orthorhombic SrCaGe(001) on an orthorhombic disilicon dinitride oxide (100) substrate, fit 2 by ML-r2SCAN+rVV10 with HSE06 band edges → band offset CBM(SrCaGe) − CBM(Si2N2O) -2.2 eV